ML estimates for possibly hypothetical materials.

With ML-r²SCAN+rVV10, we obtain for tetragonal Pt₂NiSb (No. 115) an estimated band-gap energy of 0.00 eV.
Calculations on trigonal Be₃Ag₅Pd₄F₁₉ (No. 162) with ML-HSE yield an electronic part of the relative permittivity (εel) of 2.79.
With ML-r²SCAN, we obtain for orthorhombic TaFe₂BSi (150) (No. 63) an electron work function of 4.54 eV.
Calculations on triclinic K₂Mg₄ReSn₂As₄I₁₀ (No. 1) with ML-r²SCAN+rVV10 yield a formation energy per atom of -0.84 eV atom⁻¹.
Calculations on non-crystalline 84Al₂O₃–16P₂O₅ (mol%) with ML-r²SCAN+rVV10 (remark: a learned potential made the glass) yield an E of 132 GPa.
Calculations on PtS₂ monolayer supported on TaN(100) with ML-r²SCAN+rVV10 yield an unrelaxed work of adhesion of 2.85 J/m2.
Calculations on hexagonal Ni₅O₄Se (No. 194) with ML-r²SCAN, quasi-harmonic to first order yield a r2SCAN-calculated average linear thermal expansivity at T = 300 K of 11.9 ppm/K.
With ML-r²SCAN, we obtain for v_V× in triclinic bismuth vanadate (No. 2) (V-rich) a defect formation energy of 11.31 eV.
With ML-r²SCAN with hybrid band edges, we obtain for amorphous Hf0.8Ba0.2O1.8 on GaN (remark: a learned potential made the glass; this method failed a lab check) a barrier height for electrons going from GaN to Hf₀.₈Ba₀.₂O₁.₈ of 1.99 eV.
With ML-r²SCAN+rVV10, we obtain for amorphous In67Ga19Sn14 oxide (remark: a learned potential made the glass) an E of 113 GPa.
Calculations on monoclinic MgGa₆Al₃ (No. 11) with ML-r²SCAN yield a plasma energy ħω_p of 7.60 eV.
Calculations on non-crystalline B₀.₈La₀.₂O₀.₇₉₇N₀.₄₆₈ with ML-r²SCAN+rVV10 (remark: a learned potential made the glass) yield an energy of formation of -2.14 eV atom⁻¹.